Machine-learning estimates, not calculations

formula; theory; work of separation per unit area [J/m2]
I4/mmm MoSi2(101) grown on P3112 V6C5(0001); ML-predicted r2SCAN+rVV10; 4.4